HgO (mercury oxide) (P4₁); ML-r2SCAN; bulk modulus: 38.1 GPa